Surrogate-model predictions

compound	method	remark	interfacial work of separation [J/m^2]
Cmcm NiB(010) on R32 Ni3S2(10-11)	ML-predicted r2SCAN+rVV10	-	1.96
P6422 TaSi2(10-10) on I4/mmm Sr4As2O(001)	ML-predicted r2SCAN+rVV10	this method failed a lab check: work of separation	1.7
P4/nmm ZrSiS(001)/P63/mmc MoTe2(0001)	ML-predicted r2SCAN+rVV10	this method failed a lab check: work of separation	0.32
P6/mmm TaB2(0001)/R-3c FeBO3(0001)	ML-predicted r2SCAN+rVV10	this method failed a lab check: work of separation	2.65